Cl4FSb (#82) by ML-r2SCAN with spin–orbit coupling => energy separation of the spin-split valence bands 2.89 meV